Predictions of a model fitted to DFT for known or invented materials (not first-principles results).

barium rhodium oxide (Ba4Rh4O) [P-31m] / ML-r2SCAN (remark: without LO-TO splitting) / top zone-centre optical mode 381 1/cm
Tl6SbPS6 [Pc] / ML-r2SCAN (remark: without LO-TO splitting) / top zone-centre optical mode 467 1/cm
LiCe2Mn2AgF16 [P-1] / ML-r2SCAN+U (remark: without LO-TO splitting) / top zone-centre optical mode 600 1/cm
K3Mg3SbAs2 [Cmme] / ML-r2SCAN+rVV10 (remark: without LO-TO splitting) / top zone-centre optical mode 303 1/cm
Ba2Y5ZnGa7 [R-3m] / ML-r2SCAN (remark: without LO-TO splitting) / top zone-centre optical mode 199 1/cm
Ba2Si4O9F2 [C2/m] / ML-r2SCAN (remark: without LO-TO splitting) / top zone-centre optical mode 1160 1/cm
CaSnF6 [P42/mcm] / ML-r2SCAN+rVV10 (remark: without LO-TO splitting) / top zone-centre optical mode 633 1/cm
samarium gallium garnet (SmGG) / ML-r2SCAN (remark: without LO-TO splitting) / top zone-centre optical mode 731 1/cm
rubidium fluoride [Pbcm] / ML-r2SCAN+rVV10 (remark: without LO-TO splitting) / top zone-centre optical mode 212 1/cm
trirutile ferrous tantalate / ML-r2SCAN+U (remark: without LO-TO splitting) / top zone-centre optical mode 882 1/cm
Li3Cd4HBr4O4 [R3] / ML-r2SCAN+D4 (remark: without LO-TO splitting) / top zone-centre optical mode 2591 1/cm
Zr3(AsO4)4(O2)2 [P-1] / ML-r2SCAN (remark: without LO-TO splitting) / top zone-centre optical mode 1215 1/cm
calcium copper vanadium oxide (CaCuV4O12) [C2/c] / ML-r2SCAN (remark: without LO-TO splitting) / top zone-centre optical mode 1012 1/cm
potassium scandium oxide (KScO2) [R-3m] / ML-r2SCANh (remark: without LO-TO splitting) / top zone-centre optical mode 553 1/cm
BeGeMo2Pd2O12 [P42nm] / ML-r2SCAN (remark: without LO-TO splitting) / top zone-centre optical mode 853 1/cm
rubidium tantalum niobium oxide (RbTaNb2O8) [P1] / ML-r2SCAN+rVV10 (remark: without LO-TO splitting) / top zone-centre optical mode 951 1/cm
CaCN2 [Pnnm] / ML-r2SCANh (remark: without LO-TO splitting) / top zone-centre optical mode 2125 1/cm
nickel molybdenum oxide (Ni2MoO4) [Fd-3m] / ML-PBEsol+U (remark: without LO-TO splitting) / top zone-centre optical mode 757 1/cm
Sr4As2O [P21/m] / ML-r2SCAN (remark: without LO-TO splitting) / top zone-centre optical mode 390 1/cm
CsNaB2Cl8 [P-3] / ML-HSEsol (remark: without LO-TO splitting) / top zone-centre optical mode 757 1/cm
actinium vanadium oxide (AcVO4) [I41/amd] / ML-r2SCAN (remark: without LO-TO splitting) / top zone-centre optical mode 878 1/cm
WMoSe2S2 [P-3m1] / ML-r2SCAN+rVV10 (remark: without LO-TO splitting) / top zone-centre optical mode 443 1/cm
Sr3SbN [P63/mmc] / ML-r2SCAN+rVV10 (remark: without LO-TO splitting) / top zone-centre optical mode 513 1/cm
pyrochlore cadmium pyrotantalate / ML-r2SCAN (remark: without LO-TO splitting) / top zone-centre optical mode 928 1/cm